Properties predicted by machine learning for materials that may not exist.

Se₆₆Te₁₃Ge₁₂S₉ glass | ML-r2SCAN with HSE06's shift (remark: a learned potential made the glass; this method failed a lab check) | estimated Tauc gap: 1.3 eV
amorphous Al64Si34Ca2 oxide | ML-r2SCAN with HSE06's shift (remark: a learned potential made the glass; this method failed a lab check) | estimated Tauc gap: 6.1 eV
amorphous Ba62Sb22Si16 oxide | ML-r2SCAN with HSE06's shift (remark: a learned potential made the glass; this method failed a lab check) | estimated Tauc gap: 4.3 eV
Se₆₀Si₃₁Ge₉ glass | ML-r2SCAN with HSE06's shift (remark: a learned potential made the glass; this method failed a lab check) | estimated Tauc gap: 2.1 eV
PbO-HfO₂-Al₂O₃ glass (molar ratio 52.8:34.8:12.4) | ML-r2SCAN with HSE06's shift (remark: a learned potential made the glass; this method failed a lab check) | estimated Tauc gap: 3.2 eV
Zr₀.₆₄Hf₀.₃₆O₀.₈N₀.₈ glass | ML-r2SCAN with HSE06's shift (remark: a learned potential made the glass; this method failed a lab check) | estimated Tauc gap: 3.0 eV
amorphous Zn85Ti15 oxide | ML-r2SCAN with HSE06's shift (remark: a learned potential made the glass; this method failed a lab check) | estimated Tauc gap: 2.9 eV
amorphous Hf61Zr25Si14 oxide | ML-r2SCAN with HSE06's shift (remark: a learned potential made the glass; this method failed a lab check) | estimated Tauc gap: 5.4 eV
Al₂O₃-B₂O₃-MgO glass (molar ratio 48.7:19.3:31.9) | ML-r2SCAN with HSE06's shift (remark: a learned potential made the glass; this method failed a lab check) | estimated Tauc gap: 5.8 eV
amorphous Al72Pb19Mo9 oxide | ML-r2SCAN with HSE06's shift (remark: a learned potential made the glass; this method failed a lab check) | estimated Tauc gap: 3.8 eV
Si₀.₈₉Y₀.₁₁O₁.₄₆N₀.₃₂ glass | ML-r2SCAN with HSE06's shift (remark: a learned potential made the glass; this method failed a lab check) | estimated Tauc gap: 5.5 eV
La₂O₃-Ta₂O₅-Ga₂O₃ glass (molar ratio 62:24:14) | ML-r2SCAN with HSE06's shift (remark: a learned potential made the glass; this method failed a lab check) | estimated Tauc gap: 5.1 eV
Ta₂O₅-HfO₂ glass (molar ratio 34.2:65.8) | ML-r2SCAN with HSE06's shift (remark: a learned potential made the glass; this method failed a lab check) | estimated Tauc gap: 4.8 eV
Ta₂O₅-HfO₂-BaO glass (molar ratio 58.7:23.8:17.5) | ML-r2SCAN with HSE06's shift (remark: a learned potential made the glass; this method failed a lab check) | estimated Tauc gap: 4.8 eV
Te₇₈Zr₁₄S₈ glass | ML-r2SCAN with HSE06's shift (remark: a learned potential made the glass; this method failed a lab check) | estimated Tauc gap: 0.7 eV
SnO₂-GeO₂-ZrO₂ glass (14 mol% GeO₂ and 14 mol% ZrO₂, balance SnO₂) | ML-r2SCAN with HSE06's shift (remark: a learned potential made the glass; this method failed a lab check) | estimated Tauc gap: 2.8 eV